Machine-learning estimates for real and hypothetical materials (not calculations):

AuSiPtIn (P-6m2, No. 187) was studied in ML-r²SCAN, where its colour CIELAB (L*) equals 80.3.

Within ML-r²SCAN+U, Y4Li4O9 (Pm, No. 6) is found to have a magnetic moment of 0.000 μB per atom.

Within ML-r²SCAN, LiLa2Cd4Sn2SbP5 (P-4m2, No. 115) is found to have a least unscreened plasma energy over polarisations of 0.55 eV.

Within ML-r²SCAN, MgTeO4 (P2/c, No. 13) (T = 300 K) is found to have a tunnelling percent of conductivity of 2.2.